Machine-learning estimates, not calculations

Q: What does estimated HSE give for the Si–Li complex (Si_Al–Li_Al) in alpha-aluminum(III) oxide?
A: The binding energy Eb (Li_Al²⁻ + Si_Al¹⁻ -> (Li_Al–Si_Al)³⁻, isolated defects minus complex) is -0.32 eV.

Task: estimate the estimated HSE result for vanadium at an interstitial site adjacent to antisite Si on the C sublattice in 4H-carborundum (space group P6₃mc, hexagonal).
Answer: binding energy Eb (Si_C⁰ + vanadiumᵢ²⁺ -> (Si_C–vanadiumᵢ)²⁺, isolated defects minus complex) 0.99 eV

Q: What does ML-predicted HSE give for the H–As complex (Hᵢ–As_Ga) in wurtzite gallium mononitride (space group P6₃mc, hexagonal)?
A: The binding energy Eb (EF at midgap, isolated defects minus complex) is -0.33 eV.

Task: estimate the estimated HSE result for the O–Fe complex (Oᵢ–Fe_Mg) in rock-salt magnesium monoxide.
Answer: binding energy Eb (neutral pair from neutral constituents, isolated defects minus complex) 0.55 eV

Task: estimate the ML-predicted HSE result for Sc on Hf's site next to Ta on Hf's site in HfO2 (space group Pca21).
Answer: binding energy Eb (Sc_Hf¹⁻ + Ta_Hf¹⁺ -> (Sc_Hf–Ta_Hf)⁰, isolated defects minus complex) 0.26 eV

Q: What does surrogate HSE give for the Ta–Ta complex (Ta_Zr–Ta_Zr) in monoclinic zirconium(IV) oxide (space group P2₁/c, monoclinic)?
A: The binding energy Eb (Ta_Zr⁰ + Ta_Zr¹⁺ -> (Ta_Zr–Ta_Zr)¹⁺, isolated defects minus complex) is 0.11 eV.

Task: estimate the ML-predicted HSE result for C on O's site next to Hf on Sn's site in rutile SnO2 (space group P42/mnm).
Answer: binding energy Eb (C_O⁶⁺ + Hf_Sn⁰ -> (C_O–Hf_Sn)⁶⁺, isolated defects minus complex) 0.47 eV

Task: estimate the ML-predicted HSE result for the F–Te complex (Fᵢ–Te_O) in α-quartz silicon(IV) oxide.
Answer: binding energy Eb (Te_O⁰ + Fᵢ⁰ -> (Te_O–Fᵢ)⁰, isolated defects minus complex) 2.44 eV

Task: estimate the ML-predicted HSE result for Hf on Ga's site next to Sb on Ga's site in CuAu-I ordered InGaAs2 (space group P-4m2) (an ordered alloy).
Answer: binding energy Eb (Hf_Ga¹⁺ + Sb_Ga²⁺ -> (Hf_Ga–Sb_Ga)³⁺, isolated defects minus complex) -0.53 eV

Q: What does ML-HSE give for the Si–N complex (Siᵢ–Nᵢ) in diamond cubic elemental silicon?
A: The binding energy Eb (neutral pair from neutral constituents, isolated defects minus complex) is 3.02 eV.

Q: What does ML-estimated HSE give for the Sn–Na complex (Sn_Ga–Na_Ga) in beta-gallium sesquioxide (space group C2/m, monoclinic)?
A: The binding energy Eb (Na_Ga²⁻ + Sn_Ga¹⁺ -> (Na_Ga–Sn_Ga)¹⁻, isolated defects minus complex) is 0.87 eV.

Q: What does estimated HSE give for the Cu–Zn complex (Cuᵢ–Zn_Ge) in alpha-quartz germanium(IV) oxide (space group P3₁21, trigonal)?
A: The binding energy Eb (Zn_Ge⁰ + Cuᵢ²⁺ -> (Zn_Ge–Cuᵢ)²⁺, isolated defects minus complex) is 1.21 eV.

Q: What does ML-HSE give for the O–Fe complex (Oᵢ–Fe_Zr) in ordered Hf₀.₅Zr₀.₅O₂ (space group Pc, monoclinic) (an ordered alloy)?
A: The binding energy Eb (Fe_Zr¹⁻ + Oᵢ²⁻ -> (Fe_Zr–Oᵢ)³⁻, isolated defects minus complex) is 0.04 eV.

Q: What does surrogate HSE give for F on O's site next to Te on O's site in cubic Sc2O3 (space group Ia-3)?
A: The binding energy Eb (neutral pair from neutral constituents, isolated defects minus complex) is 0.64 eV.

Task: estimate the estimated HSE result for Br on Te's site next to Na on Cd's site in zinc-blende CdTe (space group F-43m).
Answer: binding energy Eb (EF at the VBM, isolated defects minus complex) 0.74 eV

Q: What does ML-HSE give for the O–Ca complex (O_S–Ca_W) in 2H-tungsten(IV) sulfide (space group P6₃/mmc, hexagonal)?
A: The binding energy Eb (Ca_W⁰ + O_S⁰ -> (Ca_W–O_S)⁰, isolated defects minus complex) is 1.06 eV.

Q: What does ML-HSE give for the Cu–vacancy complex (Cuᵢ–V_O) in disilicon dinitride oxide (space group Cmc2₁, orthorhombic)?
A: The binding energy Eb (neutral pair from neutral constituents, isolated defects minus complex) is 2.22 eV.

Task: estimate the ML-estimated HSE result for the Li–La complex (Li_Ga–La_Ga) in zinc-blende gallium monophosphide.
Answer: binding energy Eb (EF at the CBM, isolated defects minus complex) 0.15 eV

Task: estimate the ML-predicted HSE result for the Ga–B complex (Ga_C–B_C) in diamond (carbon).
Answer: binding energy Eb (B_C¹⁻ + Ga_C¹⁺ + h⁺ -> (B_C–Ga_C)¹⁺, isolated defects minus complex) 2.49 eV

Task: estimate the ML-HSE result for the Ti–In complex (Ti_Si–In_Si) in β-trisilicon tetranitride (space group P6₃/m, hexagonal).
Answer: binding energy Eb (In_Si¹⁻ + Ti_Si⁰ -> (In_Si–Ti_Si)¹⁻, isolated defects minus complex) 0.03 eV

Task: estimate the surrogate HSE result for Zn on La's site next to interstitial Cu in rhombohedral LaAlO3 (space group R-3c).
Answer: binding energy Eb (Zn_La⁰ + Cuᵢ²⁺ -> (Zn_La–Cuᵢ)²⁺, isolated defects minus complex) 1.53 eV

Task: estimate the ML-predicted HSE result for the N–vacancy complex (Nᵢ–V_Ge) in zinc-blende Si₀.₅Ge₀.₅ (an ordered alloy).
Answer: binding energy Eb (V_Ge¹⁻ + Nᵢ⁰ -> (V_Ge–Nᵢ)¹⁻, isolated defects minus complex) 2.69 eV

Task: estimate the ML-estimated HSE result for the Mn–vacancy complex (Mnᵢ–V_O) in cubic yttrium sesquioxide (space group Ia3̄, cubic).
Answer: binding energy Eb (V_O¹⁺ + Mnᵢ¹⁺ -> (V_O–Mnᵢ)²⁺, isolated defects minus complex) 0.4 eV

Q: What does estimated HSE give for the Zr–Mo complex (Zr_Sr–Mo_Sr) in tetragonal strontium titanium trioxide?
A: The binding energy Eb (neutral pair from neutral constituents, isolated defects minus complex) is 0.35 eV.